Surrogate-model predictions

formula & functional & work of separation [J m⁻²] \\
\hline
R-3c Ni3C(01-12) on Im-3m W(110) & ML-estimated r2SCAN+rVV10 & 5.2 \\
Pnma NiSi(001) covered by P63/mmc Hf(0001) & ML-estimated r2SCAN+rVV10 & 4.6 \\